Neural-network predictions for possibly hypothetical materials (not first-principles results)

We ran ML-DFT-r2SCAN on the Mg2Au/zinc selenide (001) metal-semiconductor junction and found that its specific interfacial energy is -0.14 J m-2.